| compound | space group | system | method | remark | charge-state 0 formation energy (E_F at the VB maximum) [eV] |
|---|---|---|---|---|---|
| Sn2CdMgAs4 | I-4 | antisite Cd on the Mg sublattice, under the most favorable growth conditions for the defect | ML-r2SCAN+rVV10 with HSE06 band edges | further charges may be stable | -0.03 |
| Ge4S3Se | R3m | Se on S's site, in the growth that favours it most | ML-r2SCAN+rVV10 with HSE06 band edges | further charges may be stable | -0.02 |
| SnAs4Se8 | F-43m | antisite Se on the Sn sublattice, under the most favorable growth conditions for the defect | ML-r2SCAN+rVV10 with HSE06 band edges | further charges may be stable | 0.57 |
| Be3ZnTe4 | P-43m | Sb-on-Te substitution, under the most favorable growth conditions for the defect | ML-r2SCAN with HSE06 band edges | further charges may be stable | 1.23 |
| Cu2BeGeTe4 | I-4 | Cu on Be's site, in the growth that favours it most | ML-r2SCAN+rVV10 with HSE06 band edges | further charges may be stable | 0.25 |
| ZnMgO2 | Pmc21 | N-on-O substitution, under the most favorable growth conditions for the defect | ML-r2SCAN with HSE06 band edges | further charges may be stable | 2.74 |
| PbO | Fm-3m | antisite Pb on the O sublattice, under the most favorable growth conditions for the defect | ML-r2SCAN+rVV10 with HSE06 band edges | further charges may be stable | 3.86 |
| AlBiSbAs | P31c | V on Al's site, in the growth that favours it most | ML-r2SCAN+rVV10 with HSE06 band edges | further charges may be stable | 1.35 |